Rough figures, taken from calculations and perturbed at random

## wurtzite GaN (P63mc), B on Ga's site next to Fe on Ga's site
approximate DFT-HSE06 results
pairing energy for B_{Ga}⁰ + Fe_{Ga}⁰ -> (B_{Ga}–Fe_{Ga})⁰ (isolated defects minus complex): -0.2 eV

## HfZrO4 (Pc), C on O's site next to Ga on Hf's site, an ordered alloy
approximate DFT-HSE06 results
E(+3/+1) - E_VBM: 2.54 eV